Estimated by a model fitted to DFT

Crystal  Functional  Remark  Result
ScRh₃(100) on a NiGe(001) substrate  ML-r²SCAN+rVV10  -  separation work 4 J m-2
NbRh₃(110) on an Yb(100) substrate  ML-r²SCAN+rVV10  -  separation work 3.5 J m-2
V₃Sb(111) on an AlB2-type YSi₂(11-20) substrate  ML-r²SCAN+rVV10  -  separation work 3.3 J m-2
Fe(111) on an Al(100) substrate  ML-r²SCAN+rVV10  -  separation work 4 J m-2
BaPd(010) on a Ca₄As₂O(101) substrate  ML-r²SCAN+rVV10  this method failed a lab check: work of separation  separation work 0.8 J m-2
β-W(111) on a SrZn₂P₂(0001) substrate  ML-r²SCAN+rVV10  this method failed a lab check: work of separation  separation work 3.4 J m-2
LiPd(10-10) on a Zn₂V₂O₇(110) substrate  ML-r²SCAN+rVV10  this method failed a lab check: work of separation  separation work 1.3 J m-2
Mo₃Ga(100) on a Nb₃B₂(100) substrate  ML-r²SCAN+rVV10  -  separation work 5 J m-2
LuPO₄(100) on a ZnWO₄(110) substrate  ML-r²SCAN+rVV10  -  separation work 0.8 J m-2
Fm-3m YSe(100) on Fm-3m ScAs(100)  ML-r²SCAN+rVV10  -  separation work 1.4 J m-2
HfSi₂(010) on a FeB(210) substrate  ML-r²SCAN+rVV10  -  separation work 3.7 J m-2
MnPd(001) on an Al(110) substrate  ML-r²SCAN+rVV10  -  separation work 3.6 J m-2
Cu₂CdSnTe₄(001) on a LiCoO₂(10-14) substrate  ML-r²SCAN+rVV10  -  separation work 0.5 J m-2
CoSi₂(111) on a RuAl₂(111) substrate  ML-r²SCAN+rVV10  this method failed a lab check: work of separation  separation work 2.7 J m-2
C2/m CoGe(100) on P4/nmm CuMnAs(100)  ML-r²SCAN+rVV10  -  separation work 2.6 J m-2
LaMg(110) on a Gd₂BiO₂(001) substrate  ML-r²SCAN+rVV10  -  separation work 2.4 J m-2
FeB(001) on a LaCu₂(0001) substrate  ML-r²SCAN+rVV10  -  separation work 2.9 J m-2
YZn(111) on a Ta₅Si₃(110) substrate  ML-r²SCAN+rVV10  -  separation work 3.3 J m-2
Sn(110) on a RbLaS₂(10-14) substrate  ML-r²SCAN+rVV10  this method failed a lab check: work of separation  separation work 0.5 J m-2
NiAs(10-10) on a LaMg₂(110) substrate  ML-r²SCAN+rVV10  -  separation work 2.8 J m-2
Ir(001)–antifluorite-structured Li₂O(111) interface  ML-r²SCAN+rVV10  this method failed a lab check: a work of adhesion's change between two substrates  ideal work of separation (W_sep) 1.1 J m-2
CaTe(100) on a cubic CdS(110) substrate  ML-r²SCAN+rVV10  -  separation work 0.4 J m-2
TiIr₃(100) on a PaAs₂(001) substrate  ML-r²SCAN+rVV10  -  separation work 4.6 J m-2
Si(100) on an ε-GaSe(0001) substrate  ML-r²SCAN+rVV10  -  separation work 0.3 J m-2